Approximate values: calculated results with some random noise added.

The approximate HSE06 + SOC functional places the shift of the electron barrier for Se for Ge in plane 4 (site 5, with 1 Ge and 3 Si as neighbours) at a contact of amorphous Ti0.50(Si,Ge)0.50 on Si0.5Ge0.5, wide sample 3 at -0.43 eV.
In approximate r2SCAN, the energy relative to the main interface site (in place of Ge, in the interior of Si0.25Ge0.75) associated with substitutional Ga on Ge or Si sites at the Ge/Si<sub>0.25</sub>Ge<sub>0.75</sub>(001) interface (1.59×10¹⁴ per cm²) (remark: the alloy is an ordered stand-in) is 0.1 eV.
In approximate r2SCAN, the partition energy (inside Si less inside Si0.75Ge0.25) associated with Pb in place of Ge or Si at the interface of Si on Si0.75Ge0.25(001) (1.66×10¹⁴ per cm²) (remark: the alloy is an ordered stand-in) is 0.0 eV.
In this work, the segregation energy (from the interior of Ge) for Mg substituting for Ge or Si at the Ge/Si(001) heterointerface (0.84×10¹⁴ per cm²) at the approximate r2SCAN level is 0.16 eV.
When the oxygen self-interstitial (O<sub>i</sub>) in monoclinic hafnium oxide is treated with approximate HSE06, the transition level below conduction band (0/-2) is about 3.1 eV.
Approximate r2SCAN+rVV10 with HSE06 band edges | a Zr<sub>2</sub>Ni (211) contact on Mg<sub>2</sub>Sn (110) (remark: this method failed a lab check: a barrier's change between two metals on one substrate) | hole barrier | about -0.25 eV
Evaluating the migration barrier (in all three dimensions) for diffusion of interstitial hafnium in zinc telluride (ZnTe) (+2 charge state) with approximate r2SCAN gives about 0.6 eV.
Density functional theory with approximate r2SCAN+rVV10 with HSE06 band edges puts the electron barrier from the lower sheet into the upper for the 2D heterostructure PdS<sub>2</sub>/PtTe<sub>2</sub> at 0.17 eV.
[approximate r2SCAN] The segregation energy (from the interior of Si0.75Ge0.25) for substitutional Sn on Ge or Si sites at the Si/Si<sub>0.75</sub>Ge<sub>0.25</sub>(001) heterointerface (1.66×10¹⁴ per cm²) (remark: the alloy is an ordered stand-in) is -0.04 eV.
The short answer is that the approximate HSE06 segregation energy (from the interior of Al0.5Ga0.5As) for interfacial As-site Se in the Al<sub>0.5</sub>Ga<sub>0.5</sub>As/GaAs(001) heterostructure (1.56×10¹⁴ per cm²) is 0.0 eV.
Applied to diffusion of interstitial carbon in zircon-type ZrSiO<sub>4</sub> (I4<sub>1</sub>/amd, -2 charge state), approximate r2SCAN gives the migration barrier (along [1 0 0]) as 1.7 eV.
Estimated valence offset (film less substrate) for C2/m As2Te3(201) on P42/nmc HfO2(001) (approximate r2SCAN+rVV10 with HSE06 band edges): about 3.39 eV.
Property: conduction offset (film less substrate); system: P-31m CaSb2O6(10-12) on I-4 ZnGa2S4(100); approximate r2SCAN+rVV10 with HSE06 band edges value: about -0.73 eV.
Going by approximate r2SCAN, the segregation energy per defect for the (21-30) ruthenium grain boundary containing an interstitial carbon impurity in cavity 2 should be about -1.5 eV.
If approximate r2SCAN is used for a Σ = 3 (111) boundary in iridium with Si_Ir at the site of small free volume, the resulting segregation energy per defect is about 0.1 eV.
Modelling oxygen at an interstitial site neighboring substitutional boron on the carbon site (O<sub>i</sub>–B<sub>C</sub>) in 4H-silicon carbide (P6<sub>3</sub>mc) with approximate HSE06, one finds that the metastable transition level above valence band (0/-1) is about 1.91 eV.
